Machine-learning estimates, not calculations

Calculations on vanadium migration by the interstitial mechanism in SiGe [F-43m] (ordered zinc-blende, charge +3) with ML-predicted DFT-r2SCAN yield a migration barrier of 1.3 eV.

Calculations on the Cu_Si-V_O pair in ZrSiO4 [I41/amd] with ML-predicted HSE06 yield a stabilization energy of the pair in Cu_Si(-2) + v_O(+2) → Cu_Si–v_O(0) of 3.27 eV.

Calculations on interstitial bromine diffusion in YOF [R-3m] (rhombohedral, charge -1) with ML-r2SCAN yield an activation energy for migration of 1.49 eV.

Calculations on hafnium in place of one aluminum atom paired with a sodium atom at an interstitial site in theta-Al2O3 [C2/m] with estimated HSE06 yield a complex binding energy, Hf_Al(+1) + Na_i(+1) → Hf_Al–Na_i(+2) of -0.41 eV.

With ML-estimated HSE06, we obtain for arsenic on the antimony site paired with lanthanum in place of one gallium atom in zinc-blende GaSb [F-43m] a defect-pair binding energy for As_Sb(0) + La_Ga(0) → As_Sb–La_Ga(0) of 0.32 eV.

Calculations on N at an interstitial site immediately neighbouring substitutional C on the Ge site in diamond-cubic Ge with estimated HSE06 yield a neutral-state association energy of 0.98 eV.

Calculations on interstitial lithium beside a Cu_i interstitial in wurtzite BeO with surrogate HSE06 yield a binding energy associated with Cu_i(-1) + Li_i(0) → Cu_i–Li_i(-1) of 2.02 eV.

With ML-predicted HSE06, we obtain for a complex of Hf substituting for Ga and Sr occupying one Ga site at nearest-neighbour separation in β-Ga2O3 an energy lowering upon pairing, Hf_Ga(+1) + Sr_Ga(0) → Hf_Ga–Sr_Ga(+1) of 0.23 eV.